Estimated by a model fitted to DFT

Calculations on a Ca(111)/Ti-ended TiB₂(0001) stack with estimated r²SCAN+rVV10 (remark: this method has passed no lab check, and failed one on pairs that react) yield a work of separation of 2.21 J/m².
Calculations on a film of P6₄22 TaSi₂(0001) on P6₃/mmc Zr(0001) with estimated r²SCAN+rVV10 yield a work of separation of 4.33 J/m².
Calculations on I41/amd Mo2N(100) on I41/amd Sn(110) with estimated r²SCAN+rVV10 yield a work of separation of 2.07 J/m².
Calculations on a film of Pnma IrGe(001) on I4̄2d ZnGeP₂(100) with estimated r²SCAN+rVV10 (remark: this method failed a lab check: work of separation) yield a work of separation of 2.27 J/m².
Calculations on a film of P4₁2₁2 Ti₅Si₄(001) on I4/mmm OsAl₂(001) with estimated r²SCAN+rVV10 (remark: this method failed a lab check: work of separation) yield a work of separation of 3 J/m².
With estimated r²SCAN+rVV10, we obtain for a film of Pm3̄n Mo₃Ge(100) on P3̄m1 NiTe₂(0001) a work of separation of 2.48 J/m².
With estimated r²SCAN+rVV10, we obtain for a film of I4/mmm Pt₂Si(100) on Pbca HfO₂(010) (remark: this method failed a lab check: work of separation) a work of separation of 1.25 J/m².
With estimated r²SCAN+rVV10, we obtain for a film of P3̄m1 Ni₂In₃(011̄1) on Cmc2₁ Cs₂Se₃(110) (remark: this method failed a lab check: work of separation) a work of separation of 0.61 J/m².
With estimated r²SCAN+rVV10, we obtain for a film of Im3̄m Mo(110) on P3̄m1 Sb₂Te(0001) a work of separation of 2.06 J/m².
Calculations on a film of P6/mmm SrPd₅(0001) on R3̄ La₄Ti₃O₁₂(011̄2) with estimated r²SCAN+rVV10 (remark: this method failed a lab check: work of separation) yield a work of separation of 1.41 J/m².
Calculations on a film of Fm3̄m SrO(100) on Fm3̄m K₂S(111) with estimated r²SCAN+rVV10 yield a work of separation of 0.28 J/m².
With estimated r²SCAN+rVV10, we obtain for a film of Pm3̄m HoMg(100) on Fm3̄m Ca(110) a work of separation of 1.42 J/m².